Approximate values from a learned model for real and hypothetical materials.

With ML-HSE06, we obtain for GdTiTaO₆ [Pna2₁] a predicted band gap of 4.91 eV.
Calculations on Ba(AsF6)F [P-1] with ML-HSE06 yield a predicted band gap of 6.53 eV.
Calculations on Be₄ThN₄ [I422] with ML-HSE06 yield a predicted band gap of 2.85 eV.
Calculations on NaSrP [F-43m] with ML-DD-RSH-CAM yield a predicted band gap of 2.66 eV.
Calculations on LuSb₁₅O₂₄ [Pm] with ML-DD-r2SCANH with spin-orbit coupling yield a predicted band gap of 3.98 eV.
Calculations on La4Sc4Ga6AgAu6 [P-1] with ML-HSE06 yield a predicted band gap of 0.00 eV.
With ML-HSE06, we obtain for GaTiOF₅ [P1] a predicted band gap of 5.63 eV.
Calculations on Cu₃RbF₇ [Cm] with ML-HSE06 yield a predicted band gap of 4.43 eV.
Calculations on SrMn(BO₃)₂ [R3̄] with ML-HSE06 yield a predicted band gap of 3.73 eV.
Calculations on LaRuOSe₂ [P2₁/m] with ML-GW (G₀W₀@HSE06) yield a predicted band gap of 0.68 eV.
Calculations on Ba₄GeAs₄ [P4₂/nmc] with ML-HSE06 yield a predicted band gap of 0.71 eV.
With ML-HSE06, we obtain for ZnH₁₆C₁₀O₁₀ [R3] a predicted band gap of 5.85 eV.